| Compound | Space group | Method | Remark | ω_max(Γ) [cm^-1] |
|---|---|---|---|---|
| Ca3Cu2Ni4As6 | #148 | ML-DFT (r2SCAN) | without LO-TO splitting | 267 |
| InAl2Se3 | P-3m1 | ML-r2SCAN+rVV10 | without LO-TO splitting | 458 |